# Surrogate-model predictions for real and hypothetical materials

[ML-r2SCAN+rVV10 with HSE06 band edges] orthorhombic ZnSb(010) on cubic Ge(110): conduction band discontinuity ΔEc (positive if higher in ZnSb) = -0.25 eV
[ML-r2SCAN+rVV10 with HSE06 band edges] tetragonal Zr3GeO8(001) on tetragonal CuBSe2(110): conduction band discontinuity ΔEc (positive if higher in Zr3GeO8) = -0.22 eV
[ML-r2SCAN+rVV10 with HSE06 band edges] orthorhombic AlInN2(100) [wurtzite (11-20)] on orthorhombic RbO(011): conduction band discontinuity ΔEc (positive if higher in AlInN2) = -1.85 eV
[ML-r2SCAN+rVV10 with HSE06 band edges] orthorhombic OsP2(101) on zinc-blende AgI(100): conduction band discontinuity ΔEc (positive if higher in OsP2) = -0.47 eV
[ML-r2SCAN+rVV10 with HSE06 band edges] orthorhombic Sb2Se3(100) on trigonal ZrS2(0001): conduction band discontinuity ΔEc (positive if higher in Sb2Se3) = 0.67 eV
[ML-r2SCAN+rVV10 with HSE06 band edges] I4/mmm Na4OI2(001) on Fm-3m SrS(100): conduction band discontinuity ΔEc (positive if higher in Na4OI2) = 0.22 eV
[ML-r2SCAN+rVV10 with HSE06 band edges] cubic LiCl(100) on monoclinic Gd3BiO3(100), coincidence cell 2 (remark: 4f levels left out): conduction band discontinuity ΔEc (positive if higher in LiCl) = 1.47 eV
[ML-r2SCAN+rVV10 with HSE06 band edges] P-4m2 InGaP2(100) [zincblende (110)] on P63/mmc MoS2(0001): conduction band discontinuity ΔEc (positive if higher in InGaP2) = 0.51 eV
[ML-r2SCAN+rVV10 with HSE06 band edges] hexagonal BeO(11-20) on rhombohedral MgTiO3(01-12): conduction band discontinuity ΔEc (positive if higher in BeO) = 4.11 eV
[ML-r2SCAN+rVV10 with HSE06 band edges] orthorhombic Ge2ON2(010) on cubic InP(111)B, coincidence cell 2: conduction band discontinuity ΔEc (positive if higher in Ge2ON2) = 1.49 eV
[ML-r2SCAN+rVV10 with HSE06 band edges] orthorhombic Sb2S3(100) on cubic Li2AgSb(110): conduction band discontinuity ΔEc (positive if higher in Sb2S3) = -0.95 eV
[ML-r2SCAN+rVV10 with HSE06 band edges] orthorhombic Si2CN4(100) on cubic BaSe(100): conduction band discontinuity ΔEc (positive if higher in Si2CN4) = 1.94 eV
[ML-r2SCAN+rVV10 with HSE06 band edges] tetragonal Ca4As2O(001) on cubic SrZrO3(100): conduction band discontinuity ΔEc (positive if higher in Ca4As2O) = 0.23 eV
[ML-r2SCAN+rVV10 with HSE06 band edges] Fm-3m K2PdCl6(111) on R-3c Ga2O3(01-12): conduction band discontinuity ΔEc (positive if higher in K2PdCl6) = -2.65 eV
[ML-r2SCAN+rVV10 with HSE06 band edges] Fm-3m CaS(100) on F-43m CdSe(110), fit 2: conduction band discontinuity ΔEc (positive if higher in CaS) = 1.58 eV
[ML-r2SCAN+rVV10 with HSE06 band edges] monoclinic BiO2(11-1) on YSbO4(110) (I41/amd): conduction band discontinuity ΔEc (positive if higher in BiO2) = -1.76 eV